Estimates for ideal, clean interfaces

Compound & Theory & Remark & Ideal work of separation [J/m^2] \\
\hline
Ir2P(111)/Hf5Ge3(0001) interface & surrogate r2SCAN+rVV10 & - & 4.4 \\
MoP(10-10)/Cu3TaSe4(110) interface & surrogate r2SCAN+rVV10 & this method failed a lab check: work of separation & 0.8 \\
AlAs(110)/K2Te(110) interface & surrogate r2SCAN+rVV10 & - & 0.6 \\
MoP(10-11)/CoPt(101) interface & surrogate r2SCAN+rVV10 & - & 3.6 \\